Surrogate-model predictions for materials that may not exist

Crystal, Symmetry, Method, Magnetic moment [μB/atom]
orthorhombic ZnGeS₂, "Pmn2₁, #31", ML-HSE06, 0.00